Surrogate-model predictions

We ran estimated r2SCAN+rVV10 on trigonal Ta2C(0001) on a TiSi2(010) [Cmcm] substrate and found that its work per unit area to separate the interface into two free surfaces is 4.7 J m-2.

When C2/c BiVO4(11-1) on R-3c TeO3(01-12) is calculated with estimated r2SCAN+rVV10, the work per unit area to separate the interface into two free surfaces is 0.8 J m-2.